Estimates, from a fitted model

Table. ML-estimated formation enthalpy per atom [eV/atom].
NB2, -0.68
Cd2CoO4 (Fd-3m), -1.19
Fe1.942P0.0336As0.0014O3 (#167), -1.73
C6H4Te4, 0.40
Lu2S3O12, -2.37
Zn2O6, -0.66
Fe9Cu, 0.03
CINb (#160), -0.39
InZn9P7, -0.36
NiPdO4, -0.60
MgFe3PO8, -2.20
Ni2C2, 0.16
DyOF, -4.22
Lu2C2S2, -1.33
LuPt, -1.18
Ni4Rh, -0.02
Cs3Sr2H7, -0.44
VGe2, -0.17
Mg3VN3, -1.00
GdCo2Ge, -0.53
NaRhH4, -0.22
LiBrO3, -0.74
CdHfO3, -2.83
RbS4Br, -0.58